{"compound": "magnesium silver scandium selenide (MgAgScSe3)", "space_group": "P21/m, No. 11", "method": "ML-r2SCAN", "mean longitudinal polar phonon [meV]": 28.2}